Estimates, from a fitted model

# ML-estimated volume per atom V₀ [Å³ per atom]; ML-estimated T_m [K]
Ba4MnRu3O12 13.6 1600
HgH4C7S3F2 14.0 520
Cs5PBiNO5 25 990
ZrAs2Te3NO6F 18.7 900
H10AuN6I 11.1 420
TbTeMg 27 1700
hexagonal Ca4Ga3B3CO15 (No. 173) 11.5 1500
CrW2BrO5 14.2 1700
SnH10C4S4O2 13.0 440
NdYIr4 18.1 2300
Nb0.8Sr0.2Au4 17.6 1400
CsGdNb4W3O21 14.1 1500
Na0.9K0.1ClO3 14.5 550
HoCoSe2ClO6 15.4 1100
Lu7RbSe11 28 1900
BaCdBr4 33 890
Ba0.8Ca0.2B6 11.0 2600
Sm0.02Gd0.98Bi 32 2000
Li7CuSeO6 10.1 1100
Gd2NiO4 12.4 2200
orthorhombic Rb2HgBr4 (No. 62) 37 630
P-1 FeAsH3TiO7 10.3 970
BiBF6 13.9 600
Mg(SbF6)2 13.6 610